ML-r²SCAN+rVV10 predicts that Bi5Ge2Sr4 [P2/m] has a predicted E_gap of 0.00 eV.

ML-DFT (PBEsol) predicts that Hf2S3 [C2/m] has a formation energy of -1.64 eV per atom.

ML-r²SCAN+rVV10 with HSE06 band edges gives monoclinic Ba2Bi2O5 (100) deposited on HfO2 (010) [Pbca] a band offset VBM(Ba2Bi2O5) − VBM(HfO2) of 1.67 eV.

ML-r2SCAN meta-GGA gives the (221) surface of MnW2Fe [Fm-3m] a surface energy γ of 2.90 J/m^2.

ML-r2SCAN meta-GGA predicts that In2Se2SnSr [I-42d] has a predicted E_gap of 0.38 eV.

ML-HSE06 hybrid DFT gives F11Li2OsTa [Cm] a predicted E_gap of 2.68 eV.

ML-r2SCAN meta-GGA gives the (105) surface of Cu8Sb [I4/mmm] a surface energy γ of 1.17 J/m^2.

ML-r²SCAN+rVV10 gives a rock-salt LiF (100)/orthorhombic Sc2Te3 (001) stack (remark: this method failed a lab check) a work of separation per unit area of 0.26 J/m^2.

ML-r²SCAN+rVV10 gives the (0001) S6Sb3Ti surface [P63/mcm] a surface energy γ of 0.18 J/m^2.

an ML model of a dielectric-dependent hybrid + SOC predicts that the interface of LaScO3 with LaAlxSc1−xO3 (x = 0.25) (substrate: CaZr0.75Ti0.25O3(001)) (remark: this method failed a lab check) has a band offset VBM(LaScO3) − VBM(LaAl0.25Sc0.75O3) of -0.02 eV.

ML-r²SCAN with HSE06 band edges gives V2B3/BP (001) (remark: this method failed a lab check) a Schottky barrier Φn of 1.20 eV.

ML-r2SCAN meta-GGA gives InLaRh4 [F-43m] a formation energy of -0.46 eV per atom.

ML-r2SCAN meta-GGA predicts that Ca3GaGe3 [C2/m] has a formation energy of -0.65 eV per atom.

ML-r2SCAN meta-GGA gives MgBe3TeSe3 [P-4m2] a lattice contribution to the thermal conductivity at 300 K (directional average, single isotope per element, r2SCAN + BTE) of 31.0 W/m·K.

ML-r²SCAN+D3 predicts that a-Se58Te21Sb11Ga10 (remark: a learned potential made the glass) has a formation energy per atom of -0.14 eV per atom.

ML-r2SCAN meta-GGA predicts that the (113) Co3Ga2Zn3 surface [P4/mmm] has a surface energy γ of 1.44 J/m^2.

ML-r²SCAN+rVV10 with HSE06 band edges predicts that Ia-3 Dy2O3(110) on Fm-3m Cs2SnCl6(110) (remark: 4f levels left out) has a band offset VBM(Dy2O3) − VBM(Cs2SnCl6) of 2.12 eV.

ML-r2SCAN meta-GGA gives the Pt3Ti/SiO2 interface (remark: a learned potential made the glass; this method failed a lab check) a WF_eff of 4.68 eV.

ML-r²SCAN+rVV10 with HSE06 band edges gives S on U's site in Gd2US5 [Pnma] (remark: further charges may be stable) a transition level ε(0/-) measured from the VBM of 0.81 eV.

ML-r²SCAN+rVV10 predicts that AsBrHg3I2 [Pm] has an average electron effective mass of 0.161 m₀.

ML-r²SCAN+U gives FeLiO6Si2 pyroxene [P21/c] (calculated at 300 K) an isotopically pure κph of 4.4 W/m·K.

ML-r2SCAN meta-GGA gives the (131) La6RhS5 surface [C2/m] a workfunction of 2.40 eV.

ML-r2SCAN meta-GGA predicts that the (Ta_Zn + Zn_Ta) defect complex in HO5TaZn2 [P-1] (charge: 0) has a site-exchange energy for two neighboring atoms of 2.60 eV.

ML-r2SCAN meta-GGA predicts that HfNaO5Pa [R3c] has a predicted E_gap of 3.63 eV.